ML estimates for possibly hypothetical materials

crystal; symmetry; theory; daylight transmittance of a 10 nm film [%]
Sr2Rh4SnGe3; P-4m2, #115; ML-r2SCAN; 37.2